Values estimated by a neural network (not first-principles results).

Q: What does ML-r2SCAN+rVV10 give for Hf0.74Lu0.26O0.748N0.748 glass (remark: a learned potential made the glass)?
A: The formation energy per atom is -2.7 eV per atom.

Task: estimate the ML-r2SCAN+rVV10 result for amorphous Si38Co26Zr20Ba16 oxide (remark: a learned potential made the glass).
Answer: formation energy per atom -3.0 eV per atom

Q: What does ML-r2SCAN+rVV10 give for Mg19As34Te47 glass (remark: a learned potential made the glass)?
A: The formation energy per atom is -0.2 eV per atom.

Task: estimate the ML-r2SCAN+rVV10 result for amorphous Cu75Al25 oxide (remark: a learned potential made the glass).
Answer: formation energy per atom -1.7 eV per atom

Q: What does ML-DFT-r2SCAN give for Fe58P29Sc13 glass (remark: a learned potential made the glass)?
A: The formation energy per atom is -0.4 eV per atom.

Q: What does ML-r2SCAN+rVV10 give for Si0.67B0.33O1.289N0.364 glass (remark: a learned potential made the glass)?
A: The formation energy per atom is -2.4 eV per atom.

Task: estimate the ML-r2SCAN+rVV10 result for 80MgO–20SiO2 glass (mol%) (remark: a learned potential made the glass).
Answer: formation energy per atom -3.0 eV per atom

Task: estimate the ML-r2SCAN+rVV10 result for amorphous Ba57Al43 oxynitride with 44% N (remark: a learned potential made the glass).
Answer: formation energy per atom -2.2 eV per atom

Q: What does ML-r2SCAN+rVV10 give for 70.9HfO2–23.3BaO–5.8Al2O3 glass (mol%) (remark: a learned potential made the glass)?
A: The formation energy per atom is -3.6 eV per atom.

Task: estimate the ML-DFT-r2SCAN result for Co81B14Cr5 glass (remark: a learned potential made the glass).
Answer: formation energy per atom 0.1 eV per atom

Task: estimate the ML-r2SCAN+rVV10 result for amorphous Cu63H37 at 1.848 g/cm³ (remark: a learned potential made the glass).
Answer: formation energy per atom 0.2 eV per atom

Q: What does ML-r2SCAN+rVV10 give for amorphous Cr85Si15 oxide (remark: a learned potential made the glass)?
A: The formation energy per atom is -2.1 eV per atom.